README: all listed values are machine-learned estimates of what the stated method would give and should not be cited as calculations or measurements. Some random noise has been added.

We report the ML-estimated HSE06 binding energy E$_{b}$ (neutral defects, positive means attraction) for interstitial Mo next to interstitial Sc in cubic Y2O3 (Ia-3) as about 1.1 eV.
Density functional theory with ML-estimated r²SCAN puts the interfacial segregation energy for Ge at a site normally held by Si at an interface site in the a-SiO₂/Si (001) stack (remark: an idealized interface; a learned potential made the glass) at -0.02 eV.
For the (Sb$_{O}$–Cr$_{i}$) defect complex in monoclinic zirconium(IV) oxide, ML-estimated HSE06 gives the E$_{bind}$ (neutral pair from neutral constituents, energy cost of separating the pair) as about 2.90 eV.
When Ta on Ga's site next to interstitial Ta in CuAu-I ordered InGaAs2 (P-4m2, an ordered alloy) is treated with ML-estimated HSE06, the binding energy (positive if they attract) (between neutral defects) is about 1.9 eV.
This section concerns zinc in an interstitial position adjacent to vanadium in an interstitial position in zircon (ZrSiO4), whose association energy for neutral pair from neutral constituents (energy cost of separating the pair) in ML-estimated HSE06 is -0.14 eV.
The ML-estimated HSE06 prediction for the complex binding energy for neutral pair from neutral constituents (positive if bound) of the complex formed by a boron-for-zinc substitution and an interstitial niobium atom in indium gallium zinc oxide (InGaZnO4) (P2/m, ordered alloy) is 0.49 eV.
In the ML-estimated r²SCAN description of an extra W atom between lattice sites at the interface between Nb₆C₅ (relaxed from COD 1536531) and Si (111) (remark: an idealized interface), the interface segregation energy (referenced to the dopant inside the semiconductor, negative if the best interface site attracts it) is about -2.3 eV.
As for a pair made of Co in an interstitial position and Nb in an interstitial position in 4H-SiC, the association energy for neutral defects (energy released on pairing) with ML-estimated HSE06 comes out at about 2.3 eV.
The value we adopt for the ML-estimated HSE06 interstitial detachment energy (cost of moving the added interstitial far from the cluster, all species neutral) of B at an interstitial site trapped by a vacancy whose nearest neighbours include two As in diamond-cubic Ge (Fd-3m) is about 4.5 eV.
In this work, the pairing energy for neutral pair from neutral constituents (positive means attraction) for an interstitial vanadium atom adjacent to a nitrogen dopant on a germanium site in zinc-blende SiGe (an ordered alloy) at the ML-estimated HSE06 level is 2.5 eV.
Evaluating the vacancy-dopant cluster binding energy (amount by which the neutral cluster lies below all its isolated neutral parts) for the AlGe2V complex in diamond cubic Si (Fd-3m) with ML-estimated HSE06 gives 2.65 eV.
With ML-estimated r²SCAN, the bulk-to-interface transfer energy (dopant energy at the best interface site minus that in the semiconductor) for Mg at a site normally held by Ge at the junction of Fe and Ge (110) (remark: an idealized interface) is -1.94 eV.
The ML-estimated r²SCAN value of the best-site segregation energy (interface minus semiconductor interior) for one Cu atom in an interstitial position at the Si (001) face beneath a layer of NbC (rock salt) (remark: an idealized interface) is -1.67 eV.
In the ML-estimated HSE06 description of a Cl-for-S substitution next to a Sb-for-S substitution in 2H-MoS2 (P63/mmc), the E_bind (neutral pair from neutral constituents, energy cost of separating the pair) is 1.2 eV.
With the ML-estimated HSE06 functional, the pairing energy (isolated defects minus complex) for neutral pair from neutral constituents for interstitial carbon adjacent to an antimony substitutional on nitrogen in 2H-aluminium nitride works out to 1.5 eV.
Checked the ML-estimated HSE06 binding energy of the added interstitial for interstitial O trapped by a vacancy decorated with four Bi on adjacent substitutional sites in diamond cubic silicon (remark: all defects neutral) and got 0.96 eV.
